Estimated by a model fitted to DFT

cubic aluminum arsenide (110)/rhombohedral RbHoSe<sub>2</sub> (10-11) interface / ML-predicted r2SCAN+rVV10 / work of separation 0.43 J/m²
cubic strontium selenide (100)/zinc-blende aluminum antimonide (110) interface / ML-predicted r2SCAN+rVV10 / work of separation 0.34 J/m²
I4/mmm Gd2BiO2(103) on Pm-3m ScRh3(100) / ML-predicted r2SCAN+rVV10 / work of separation 2.46 J/m²
I41md NbAs(103) on P41212 TeO2(110) / ML-predicted r2SCAN+rVV10 (remark: this method failed a lab check: work of separation) / work of separation 0.91 J/m²
fcc silver (110)/tetragonal Ta<sub>4</sub>N<sub>5</sub> (100) interface / ML-predicted r2SCAN+rVV10 / work of separation 1.65 J/m²
orthorhombic scandium monogermanide (010)/MoSi2-type TaNi<sub>2</sub> (110) interface / ML-predicted r2SCAN+rVV10 / work of separation 3.2 J/m²
Pm-3m MgAu(100) on Cmcm LaRh(010) / ML-predicted r2SCAN+rVV10 / work of separation 1.97 J/m²
Fm-3m TaC(100) on P63/mmc MoS2(0001) / ML-predicted r2SCAN+rVV10 (remark: this method failed a lab check: work of separation) / work of separation 0.71 J/m²
body-centered tetragonal indium (110)/C15 YNi<sub>2</sub> (110) interface / ML-predicted r2SCAN+rVV10 / work of separation 2.64 J/m²
aluminum (111)/Ti-terminated Ti<sub>2</sub>SC (0001) / ML-predicted r2SCAN+rVV10 (remark: this method has passed no lab check, and failed one on pairs that react) / work of separation 3.65 J/m²
cubic CoGa (110)/hexagonal Nb<sub>4</sub>AlC<sub>3</sub> (0001) interface / ML-predicted r2SCAN+rVV10 / work of separation 4.18 J/m²
I4/mcm Ta5Ge3(101) on Pm-3m AuZn(110) / ML-predicted r2SCAN+rVV10 / work of separation 2.6 J/m²
hexagonal tantalum disilicide (0001)/monoclinic Pt<sub>3</sub>Si (11-1) interface / ML-predicted r2SCAN+rVV10 / work of separation 4.12 J/m²
Imm2 Cu2GeTe3(010) on P4/nmm PrOI(001) / ML-predicted r2SCAN+rVV10 (remark: this method failed a lab check: work of separation) / work of separation 0.2 J/m²
cubic cesium tellurium bromide (100)/tetragonal InGaP<sub>2</sub> (001) [zincblende (100)] interface / ML-predicted r2SCAN+rVV10 / work of separation 0.23 J/m²
hexagonal rhenium (0001)/orthorhombic iron diselenide (001) interface / ML-predicted r2SCAN+rVV10 (remark: this method failed a lab check: work of separation) / work of separation 3.28 J/m²